Within ML-r2SCAN meta-GGA, Sr2MoO5 (Pna21) is found to have a m_e* of 5.8 m₀.
H10C10BrNO2 (#4) was studied in ML-r2SCAN+rVV10, where its m_e* equals 6.3 m₀.
Within ML-r2SCAN meta-GGA, BaY2MnO5 (I4/mcm) is found to have a m_e* of 1.14 m₀.
Within ML-r2SCAN meta-GGA, KInTiO4 (#4) is found to have a m_e* of 0.69 m₀.
Within ML-r2SCAN+rVV10, Co2BPSe6 (P-1) is found to have a m_e* of 1.73 m₀.
LaBiSbO6 (#15) was studied in ML-r2SCAN+rVV10, where its m_e* equals 1.38 m₀.
Within ML-r2SCAN+U, Tl3CdCa2F9 (#164) is found to have a m_e* of 0.62 m₀.
Within ML-r2SCAN+rVV10, PdS6Br2 (#2) is found to have a m_e* of 1.64 m₀.